Estimated by a model fitted to DFT

the PrMg(110) (Pm-3m)/KErTe2(10-14) (R-3m) interface was studied in ML-r2SCAN+rVV10 (remark: this method failed a lab check: work of separation), where its work of separation equals 1 J m⁻². La(001) deposited on MoSi2(110) (molybdenum disilicide type) was studied in ML-r2SCAN+rVV10 (remark: this method has passed no lab check, and failed one on pairs that react), where its work of separation equals 2.6 J m⁻². Within ML-r2SCAN+rVV10, Ga(010) deposited on Li3PO4(010) (lithiophosphate type) (remark: this method failed a lab check: a work of adhesion's change between two substrates) is found to have a work of separation of 0.4 J m⁻². Within ML-r2SCAN+rVV10, the InAs(100) (F-43m)/CsCl(100) (Pm-3m) interface is found to have a work of separation of 0.9 J m⁻². Within ML-r2SCAN+rVV10, P-3m1 SrMg2As2(0001) on I41/amd BaCu2O2(100) is found to have a work of separation of 1.3 J m⁻². Within ML-r2SCAN+rVV10, the BaMoO3(111) (Pm-3m)/NaCl(110) (Fm-3m) interface (remark: this method failed a lab check: work of separation) is found to have a work of separation of 0.8 J m⁻². the Ir(100) (Fm-3m)/CaCl2(010) (Pnnm) interface was studied in ML-r2SCAN+rVV10 (remark: this method failed a lab check: work of separation), where its work of separation equals 0.9 J m⁻². Im-3m V(110) on Pnma CaTiO3(010) was studied in ML-r2SCAN+rVV10 (remark: this method failed a lab check: work of separation), where its work of separation equals 3 J m⁻². Within ML-r2SCAN+rVV10, Ni(001) on MoO2(010) (tugarinovite structure) (remark: this method has passed no lab check, and failed one on pairs that react) is found to have a work of separation of 2.2 J m⁻². Within ML-r2SCAN+rVV10, the BN(111)A (F-43m)/ZnTe(111)B (F-43m) interface is found to have a work of separation of 1.2 J m⁻². Within ML-r2SCAN+rVV10, the K(110) (Im-3m)/PrPt2(110) (Fd-3m) interface is found to have a work of separation of 1.2 J m⁻². Within ML-r2SCAN+rVV10, the NbP(101) (I41md)/Pb2OClF(001) (Cmme) interface (remark: this method failed a lab check: work of separation) is found to have a work of separation of 1.2 J m⁻². the V3Sb(110) (Pm-3n)/Ba2Nb5O9(001) (P4/mmm) interface was studied in ML-r2SCAN+rVV10, where its work of separation equals 3.1 J m⁻². the MnAl(001) (P4/mmm)/YPt2(111) (Fd-3m) interface was studied in ML-r2SCAN+rVV10, where its work of separation equals 3.6 J m⁻². Within ML-r2SCAN+rVV10, P63/mmc ZrNi3(0001) on Fm-3m Cu(100) is found to have a work of separation of 3.6 J m⁻². Within ML-r2SCAN+rVV10, Im-3m Mo(100) on P42/mnm RuO2(100) is found to have a work of separation of 4 J m⁻².